Provenance: each value below was estimated by a machine-learned model emulating the named method, and none was calculated or measured. Some random noise has been added.

For a vacancy whose nearest neighbours include three B in diamond cubic Si, the surrogate hybrid DFT (HSE06) total association energy (energy released when the vacancy and all dopants come together, all species neutral) is about 1.6 eV.
Evaluating the binding energy (positive if they attract) (between neutral defects) for Ba on Si's site next to Ca on Si's site in zinc-blende SiGe (F-43m, an ordered alloy) with surrogate hybrid DFT (HSE06) gives 1.8 eV.
The segregation energy (dopant energy at the best interface site minus that inside the semiconductor) for interstitial Hf where Zr5Ge3 meets Ge (110) (remark: an idealized interface), according to surrogate DFT (r2SCAN), is about -3.9 eV.
Our surrogate hybrid DFT (HSE06) estimate of the binding energy of the complex (energy released on pairing) for neutral pair from neutral constituents for B on Ga's site next to Cd on In's site in CuAu-I ordered InGaAs2 (P-4m2, an ordered alloy) is about 0.3 eV.
Our surrogate r²SCAN+rVV10 estimate of the relaxed film-substrate work of separation for the interface between Mg (0001) and rock salt-structured TiN (001) containing F at a dose of 1.1e15 cm^-2 (remark: this method has passed no lab check, and failed one on pairs that react) is 1.1 J/m².
Note on Bi at a site normally held by Ge at the buried interface of ZrGe-covered Ge (110) (remark: an idealized interface): bulk-to-interface segregation energy with surrogate DFT (r2SCAN) is -1.2 eV.
Property: complex binding energy (isolated defects minus complex) for neutral defects; system: the complex formed by a N vacancy defect and Ag at the N position in Si2N2O (Cmc2_1, No. 36); surrogate hybrid DFT (HSE06) value: 1.86 eV.
